Estimated by a model fitted to DFT

| formula | theory | remark | interfacial work of separation [J m-2] |
|---|---|---|---|
| cubic Co2MnSi (111) with a cubic HfRu (111) overlayer | surrogate r2SCAN+rVV10 | - | 4.4 |
| cubic NaF (100) with a tetragonal Fe2B (001) overlayer | surrogate r2SCAN+rVV10 | this method failed a lab check: work of separation | 0.3 |
| monoclinic NbAs2 (001) with a hexagonal Nb2AlC (10-10) overlayer | surrogate r2SCAN+rVV10 | - | 2.3 |
| P63/mmc NiAs(10-11) on C2/m Nb6C5(11-1) | surrogate r2SCAN+rVV10 | - | 3.4 |
| cubic ZrO2 (111) with a tetragonal Nb4O5 (201) overlayer | surrogate r2SCAN+rVV10 | this method failed a lab check: work of separation | 1.4 |
| BeO (10−10) (wurtzite type)–CuAu (101) interface | surrogate r2SCAN+rVV10 | this method failed a lab check: a work of adhesion's change between two substrates | 0.5 |
| C2/c LiTa3O8(110) on Pnma Ca2Si(001) | surrogate r2SCAN+rVV10 | - | 1.6 |
| α-CdP2 (100) with an α-BiTaO4 (010) overlayer | surrogate r2SCAN+rVV10 | - | 0.8 |
| Sr(001) on SiO2(100) (rutile structure) | surrogate r2SCAN+rVV10 | this method failed a lab check: a work of adhesion's change between two substrates | 0.9 |
| cubic GaAs (110) with a pyrite-type CuS2 (100) overlayer | surrogate r2SCAN+rVV10 | this method failed a lab check: work of separation | 0.6 |
| hexagonal Ba4Ta2O9 (0001) with a hexagonal MoTe2 (0001) overlayer | surrogate r2SCAN+rVV10 | - | 0.3 |
| cubic CoAl2O4 (100) with a cubic PbS (100) overlayer | surrogate r2SCAN+rVV10 | - | 1.4 |
| aragonite-type NdBO3 (100) with a CsCl-type YbIn (100) overlayer | surrogate r2SCAN+rVV10 | this method failed a lab check: work of separation | 1.6 |
| R-3c Al2O3(11-23) on R-3m RbSmSe2(10-14) | surrogate r2SCAN+rVV10 | - | 1.4 |
| Pm-3m Pd3Sn(111) on P63/mmc TaS2(0001) | surrogate r2SCAN+rVV10 | - | 1.4 |
| Im-3m W(111) on P63/mmc Ti2GaN(0001) | surrogate r2SCAN+rVV10 | - | 4.6 |